Surrogate-model predictions

Task: estimate the ML-r2SCAN+rVV10 result for Fd-3m LuRh2(100) on Cmmm Nb5B6(010).
Answer: work of separation 4.84 J/m²